Machine-learning estimates, not calculations

formula  symmetry  system  functional  remark  result
4H-SiC  P63mc  P on C's site next to Sr on C's site  ML-estimated HSE06 hybrid DFT  shallow levels aren't counted  transition level above valence band (+2/+1) 0.86 eV
HfSiO₄  I4₁/amd  Hf_O-Feᵢ associate  estimated HSE06 hybrid DFT  shallow levels aren't counted  transition level above valence band (+2/+1) 3.94 eV
Si  -  Fᵢ-Mnᵢ associate  ML-predicted HSE06 hybrid DFT  shallow levels aren't counted  transition level above valence band (+2/+1) 0.09 eV
α-Al₂O₃  R3̄c  Mo_Al-Crᵢ associate  ML-estimated HSE06 hybrid DFT  shallow levels aren't counted  transition level above valence band (+4/+3) 1.81 eV
tetragonal SrTiO₃  I4/mcm  C_Sr-Mn_Ti associate  ML-estimated HSE06 hybrid DFT  shallow levels aren't counted  transition level above valence band (+1/0) 2.12 eV
monoclinic ZrO2  P21/c  Te on O's site next to a vacancy of Zr  estimated HSE06 hybrid DFT  shallow levels aren't counted  transition level above valence band (0/-2) 2.49 eV
wurtzite BeO  -  P_Be-V_Be associate  ML-HSE06 hybrid DFT  shallow levels aren't counted  transition level above valence band (+2/+1) 0.73 eV
monoclinic InGaZnO4  P2/m, monoclinic  cadmium replacing zinc neighboring boron replacing zinc, compositionally ordered alloy  surrogate HSE06 hybrid DFT  shallow levels aren't counted  transition level above valence band (+2/+1) 0.07 eV
BN  F-43m  C on B's site next to Nb on B's site  ML-estimated HSE06 hybrid DFT  shallow levels aren't counted  transition level above valence band (+3/+2) 1.91 eV
cubic Sc₂O₃  -  Cl_O-Clᵢ associate  surrogate HSE06 hybrid DFT  shallow levels aren't counted  transition level above valence band (+4/+2) 0.2 eV
monoclinic HfO2  P21/c  interstitial Li next to interstitial O  ML-HSE06 hybrid DFT  shallow levels aren't counted  transition level above valence band (+1/-1) 2.12 eV
AlN  -  Ge_Al-Se_N associate  surrogate HSE06 hybrid DFT  shallow levels aren't counted  transition level above valence band (0/-1) 5.4 eV